A fitted model's guesses for materials that may not exist (not simulated directly):

Calculations on Ca31ZnO32 [#221] with ML-DFT-r2SCAN yield a r2SCAN-calculated ε_inf of 3.46.
With an ML model of a learned potential, we obtain for amorphous Ge35Sb8Te57 a density of 5.62 g/cm³.
Calculations on Ca3Co2HfSi2O12 [#142] with ML-DFT-r2SCAN yield a bulk modulus of 159 GPa.
With ML-DFT-r2SCAN, we obtain for the (001) KTa4B2Br3O12 surface [#2] (from the bulk band edges) an ionisation energy of 6.88 eV.
Calculations on amorphous SiO2/HfO2 with an oxide layer of 75% Ta and 25% Yb with ML-DFT-r2SCAN (remark: a learned potential made the glass; this method failed a lab check; the HfO2 is largely crystalline) yield a threshold voltage shift ΔVth of -0.117 V.
With ML-r2SCAN+rVV10, we obtain for the Ir (001)/Si-ended La2SiO5 (010) (X1 oxyorthosilicate structure) interface (remark: this method failed a lab check) an interfacial work of separation of 1.26 J/m2.
With ML-DFT-HSE06, we obtain for the (1-13) Mg2CdNiO4 surface [#2] (from the bulk band edges) an ionisation energy of 5.42 eV.
With ML-r2SCAN+rVV10 with HSE06 band edges, we obtain for the WSi2 (110)–ML MoSSe (Se side down) interface (remark: this method failed a lab check) a ΦBn of 0.70 eV.
Calculations on a neutral O vacancy in Mg2In2O5 [Pna21] (O-rich) with ML-DFT-r2SCAN yield a formation enthalpy of 4.31 eV.
Calculations on BaZn10Al2 [#69] with ML-DFT-r2SCAN yield a Drude plasma frequency calculated with r2SCAN of 5.22 eV.
With ML-DFT-r2SCAN, we obtain for a dilute W impurity in titanium [#194] a solution energy E_sol (elemental solute reference) of 0.75 eV.
Calculations on Sn(100) on CuAlO2(01−12) (delafossite structure) with ML-r2SCAN+rVV10 with HSE06 band edges yield a ΦBn of 1.56 eV.
Calculations on the (01-12) surface of Sr3(BO3)2 [R-3c] (from the bulk band edges) with ML-DFT-r2SCAN yield an ionisation energy of 5.24 eV.
With ML-HSE06 with spin–orbit coupling, we obtain for GaSb/Al0.0625Ga0.9375As0.3125Sb0.6875 on InAs0.5P0.5(001) (remark: this method failed a lab check) a valence band offset Ev(GaSb) − Ev(Al0.0625Ga0.9375As0.3125Sb0.6875) of 0.25 eV.
With ML-r2SCAN with hybrid band edges, we obtain for Tb0.7Hf0.3ON0.43/ML WSe2 (remark: a learned potential made the glass; this method failed a lab check; 4f levels left out) a ΔEc (Tb0.7Hf0.3O1N0.43 minus WSe2) of 2.26 eV.
With ML-DFT-r2SCAN, we obtain for the (001) ScNbO3 surface [#59] an ionisation energy of 3.50 eV.
With ML-r2SCAN+rVV10, we obtain for a-B0.65Mg0.26Ti0.09O1.415 (remark: a learned potential made the glass) a density of 2.47 g/cm³.
With ML-r2SCAN+rVV10 with HSE06 band edges, we obtain for the hexagonal MoSe2 (0001)/cubic Cu3TaTe4 (110) interface a valence band offset Ev(MoSe2) − Ev(Cu3TaTe4) of -0.70 eV.
Calculations on NdCo2Ta [Pmma] with ML-DFT-PBEsol yield an intrinsic resistivity at 300 K of 68 μΩ·cm.
With ML-DFT-HSE06, we obtain for BaTh2GeNb2O12 [#15] an estimated electronic band gap of 5.41 eV.
Calculations on a-B47Si40Te13 with ML-r2SCAN+rVV10 (remark: a learned potential made the glass) yield a density of 4.32 g/cm³.
Calculations on the cubic ZrO2 (110)/rhombohedral RbNdS2 (10-14) interface with ML-r2SCAN+rVV10 with HSE06 band edges (remark: 4f levels left out) yield a valence band offset Ev(ZrO2) − Ev(RbNdS2) of -1.52 eV.
With ML-r2SCAN with HSE06's shift, we obtain for a-As14Mg28Se21Te37 (remark: a learned potential made the glass; this method failed a lab check) an estimated Tauc optical gap of 1.44 eV.
Calculations on Mg3In2S6 [#12] with ML-r2SCAN+rVV10 yield a heat of formation of -1.22 eV/atom.
Calculations on the (0001) surface of Sc2Si4CuAl [P-3m1] with ML-DFT-r2SCAN yield a surface energy γ of 1.13 J/m2.
Calculations on chalcopyrite MgSnSb2 with ML-r2SCAN and r2SCAN+rVV10 yield a static relative permittivity of 13.6.
Calculations on a neutral gold vacancy in PtAuSe4 [#12] (Au-rich) with ML-r2SCAN+rVV10 yield a formation enthalpy of 1.16 eV.
Calculations on a tin vacancy in Ag2HgSnS4 [#82] with ML-r2SCAN with HSE06 band edges (remark: further charges may be stable) yield an acceptor ionization energy (0/1−) of 0.99 eV.
Calculations on amorphous Si68Sr32 oxide with ML-DFT-HSE06 (remark: a learned potential made the glass) yield an estimated band gap Eg including band-tail states of 5.39 eV.
With an ML model of a dielectric-dependent hybrid with spin–orbit coupling, we obtain for the Ba0.5Pb0.5TiO3/NaSbO3 heterojunction on KNbO3(001) (remark: this method failed a lab check) a conduction band offset Ec(NaSbO3) − Ec(Ba0.5Pb0.5TiO3) of -1.24 eV.
Calculations on Bi2CrSbS6 [#14] with ML-r2SCAN+rVV10 yield a mh of 1.07 m_e.
With ML-DFT-r2SCAN, we obtain for Cd3(BO3)P [#194] a me* of 0.243 m_e.